KS3V (#36) | ML-r2SCAN+rVV10 | DOS effective mass m*_DOS (holes) 2.46 m0
hexagonal Dy2O3 | ML-r2SCAN | DOS effective mass m*_DOS (holes) 2.27 m0
Br8H20P10S4 (#2) | ML-r2SCAN+rVV10 | DOS effective mass m*_DOS (holes) 3.86 m0
Be8Na6O11 (#2) | ML-r2SCAN | DOS effective mass m*_DOS (holes) 9.0 m0
C13CuNO4Sr11 (#9) | ML-r2SCAN+rVV10 | DOS effective mass m*_DOS (holes) 6.4 m0
AsF9Te (#148) | ML-r2SCAN+rVV10 | DOS effective mass m*_DOS (holes) 9.7 m0
Cd2Ge2K2O7 (#162) | ML-r2SCAN | DOS effective mass m*_DOS (holes) 5.7 m0
F6LiNiTl (#74) | ML-r2SCAN+U | DOS effective mass m*_DOS (holes) 9.5 m0
Cu3O4 (#141) | ML-r2SCAN+U | DOS effective mass m*_DOS (holes) 6.6 m0
O28Ta2TcWY12 (#3) | ML-r2SCAN | DOS effective mass m*_DOS (holes) 8.5 m0
C12H16Cl2N4Ni (P21/c) | ML-r2SCAN+rVV10 | DOS effective mass m*_DOS (holes) 10.8 m0
RuAsP (P21/c) | ML-r2SCAN | DOS effective mass m*_DOS (holes) 1.19 m0
Au3O9PaU2 (#164) | ML-r2SCAN | DOS effective mass m*_DOS (holes) 8.7 m0
BaCaO6SrW (#8) | ML-r2SCAN+rVV10 | DOS effective mass m*_DOS (holes) 7.8 m0
C7H8KNO3 (#14) | ML-r2SCAN+rVV10 | DOS effective mass m*_DOS (holes) 11.6 m0
Ce3Cl6Fe2I12Mn (#12) | ML-r2SCAN+U+rVV10 | DOS effective mass m*_DOS (holes) 8.1 m0